Estimates for ideal, clean interfaces

crystal  method  remark  result
P63/mmc Sr(10-10) on P63mc InN(0001)B  surrogate r²SCAN+rVV10  this method failed a lab check: work of separation  work per unit area to separate the interface into two free surfaces 2.86 J m-2
Pnma Ir3Si4(100) on Pm-3m Ti3AlC(100)  surrogate r²SCAN+rVV10  -  work per unit area to separate the interface into two free surfaces 3.23 J m-2
cubic ZrRu (100) on top of cubic TiIr3 (100)  surrogate r²SCAN+rVV10  -  work per unit area to separate the interface into two free surfaces 5.36 J m-2
hexagonal C (0001) on top of rhombohedral GaF3 (0001)  surrogate r²SCAN+rVV10  this method failed a lab check: work of separation  work per unit area to separate the interface into two free surfaces 0.27 J m-2
Fm-3m Cu(111) on Pnma SrCO3(001)  surrogate r²SCAN+rVV10  this method failed a lab check: work of separation  work per unit area to separate the interface into two free surfaces 0.42 J m-2
hexagonal Zr (10-11) on top of cubic BaF2 (111)  surrogate r²SCAN+rVV10  this method failed a lab check: work of separation  work per unit area to separate the interface into two free surfaces 1 J m-2
orthorhombic ZrGe2 (010) on top of cubic LaCd (100)  surrogate r²SCAN+rVV10  -  work per unit area to separate the interface into two free surfaces 3.34 J m-2
Ce (001)/MoB (110)  surrogate r²SCAN+rVV10  this method has passed no lab check, and failed one on pairs that react  reversible work per unit area to separate the interface into two free surfaces 3.29 J m-2
hexagonal Ti2GaN (10-10) on top of trigonal TiS2 (0001)  surrogate r²SCAN+rVV10  this method failed a lab check: work of separation  work per unit area to separate the interface into two free surfaces 1.28 J m-2
cubic ZrRu (110) on top of orthorhombic HfGe2 (001)  surrogate r²SCAN+rVV10  -  work per unit area to separate the interface into two free surfaces 3.06 J m-2
Im-3m Nb(110) on Pm-3m LaZn(110)  surrogate r²SCAN+rVV10  -  work per unit area to separate the interface into two free surfaces 2.73 J m-2
Fm-3m LiBr(100) on I-42m Cu2ZnGeSe4(001)  surrogate r²SCAN+rVV10  -  work per unit area to separate the interface into two free surfaces 0.46 J m-2
cubic CoAl (110) on top of hexagonal LaSeF (10-10)  surrogate r²SCAN+rVV10  this method failed a lab check: work of separation  work per unit area to separate the interface into two free surfaces 0.51 J m-2
Fe (110)/CaTiO3 (100)  surrogate r²SCAN+rVV10  this method failed a lab check: a work of adhesion's change between two substrates  reversible work per unit area to separate the interface into two free surfaces 1.61 J m-2
hexagonal Ti3Se4 (11-20) on top of cubic Th (100)  surrogate r²SCAN+rVV10  -  work per unit area to separate the interface into two free surfaces 1.75 J m-2
P63mc ZnS(0001)A on Fd-3m C(100)  surrogate r²SCAN+rVV10  -  work per unit area to separate the interface into two free surfaces 2.62 J m-2